Machine-learning estimates for materials that may not exist (not first-principles results):

[ML-r2SCAN+rVV10] BaZnMgAs2 (Cmc21), (010) surface: surface energy = 0.86 J/m²
[ML-r2SCAN with HSE06's shift] amorphous Ti14.3Hf9.7Te9.3O66.7 (remark: a learned potential made the glass; this method failed a lab check): predicted Tauc gap = 3.87 eV
[ML-r2SCAN with HSE06 band edges] YPt2 on GaP(001) (remark: this method failed a lab check): electron barrier = 0.96 eV
[ML-r²SCAN] As6CdO24Ti4 (P-1, #2): electronic permittivity by r2SCAN = 3.85
[ML-r²SCAN] BLu3O9W (P63, #173): shear modulus = 69 GPa
[ML-r2SCAN on a learned potential's paths] Ta4TiW (C2/m, #12), migration of the titanium vacancy, path: the easiest: migration barrier = 1.33 eV
[ML-DD-RSH-CAM with spin-orbit coupling] ordered Mg0.75Cd0.25S (P-43m, #215): predicted band gap = 4.73 eV
[ML-r2SCAN+rVV10] Cd(0001) on MgGa2O4(001) (remark: this method failed a lab check): work of separation = 0.52 J/m²
[ML-HSE] AgTe3TlZn (Cc, #9): predicted band gap = 0.64 eV
[ML-r2SCAN+rVV10] Co(0001) on WC-ended W2C(110) (ζ-Fe2N structure) (remark: this method failed a lab check): work of separation = 4.29 J/m²
[ML-r²SCAN] Hf6Zr12Ga2Sn6Ge (Cmc21): bulk modulus = 117 GPa
[ML-r2SCAN with HSE06 band edges] TaNi3 in contact with InAs(110) (remark: this method failed a lab check): electron barrier = -0.46 eV
[ML-DD-RSH-CAM] Bi2CuSbO6 (P21/c), N on O's site (remark: further charges may be stable): transition level above valence band (0/-1) = 1.63 eV
[ML-r²SCAN] CaO4W (I41/amd, #141): static dielectric constant = 7.6
[ML-r2SCAN+rVV10] I41md TaAs(001) deposited on Pn-3m SiC2N4(110) (remark: this method failed a lab check): work of separation = 1.80 J/m²
[ML-r²SCAN] Al3LiP2S2(001) surface (P-4m2, #115): ionization energy = 4.20 eV